Q: What does ML-HSE06 give for S vacancy in Y2S3 (P-1) (remark: further charges may be stable)?
A: The (+1/0) CTL above the VBM is 2.7 eV.

Task: estimate the ML-r²SCAN result for crystalline NbZrN2 on top of Al2O3, with 7 interfacial O atoms per nm² (remark: a learned potential made the glass; this method failed a lab check).
Answer: eWF 5.2 eV

Q: What does ML-r²SCAN+rVV10 give for non-crystalline Si0.47Zr0.33Ti0.2O2 (remark: a learned potential made the glass)?
A: The mass density ρ_m is 3.5 g/cm3.

Q: What does ML-r²SCAN+rVV10 give for tetragonal ZnF2 (100) deposited on hexagonal MoSe2 (0001) (remark: this method failed a lab check)?
A: The work of separation per unit area is 0.3 J/m^2.

Q: What does ML-r²SCAN give for Mg2PdIrCd2 (Ibam, No. 72)?
A: The predicted energy gap is 0.0 eV.

Q: What does ML-r²SCANh give for Li12Np2UO15 (P-1, No. 2)?
A: The predicted energy gap is 2.9 eV.

Q: What does ML-r²SCAN give for PdAs2 in contact with Si (001)?
A: The interfacial energy γ is 0.7 J/m^2.

Q: What does ML-r²SCAN+rVV10 give for non-crystalline Mg0.6Lu0.23Al0.17O1.2 (remark: a learned potential made the glass)?
A: The formation energy is -3.2 eV/atom.